Properties predicted by machine learning for real and hypothetical materials (not calculations).

Q: What does ML-DFT-r2SCAN give for Ta12CoNi2Te8Mo6Se16 [P-1]?
A: The magnetic moment per atom is 0.00 μB/atom.

Q: What does ML-DFT-HSE06 give for MgMn3Sc8O16 (magnesium manganese scandium oxide) [No. 115]?
A: The magnetic moment per atom is 0.00 μB/atom.